Estimates, from a fitted model

# ML-estimated energy of formation [eV per atom]
Mg5Sn3 | -0.23
Cd2GeS4 | -0.67
cubic Rb2NaCeCl6 (space group Fm-3m) | -2.4
Ga0.99In0.01Te0.99 | -0.53
Tl(CuNi)2 | 0.05
Ba4HfN4 | -1.1
Sr3SmLuAl4O12 | -3.5
YFe6 | -0.06
ordered Se0.5S2.5C2 | 0.26
GdZn3 | -0.37
AlBiTeS2 | -0.67
RuCu | 0.17
MoNi2O4 | -1.6
PbS2 | -0.36
BaP | -1.2
Sr3MoO7 | -2.7
Ca3In2 | -0.46
Be0.3Zn0.7O | -2.2
P4Se9 | -0.09
Cu2PdO4 | -0.61
TmO3 | -2.5
KBrO2F2 | -1.1
ZnAsO3 | -1.6
Lu6Hf2O13 | -3.9
Sr4Ti12O27 | -3.3
LaLu4Cl3O6 | -3.6
K2NaBiCl6 | -1.7
TaNi4 | -0.27
CoAsF6 (space group R-3) | -2.2
Li16.22Si4Ir0.2 | -0.24
NaBiF4 | -2.6
Ce2CdS2O2 | -2.7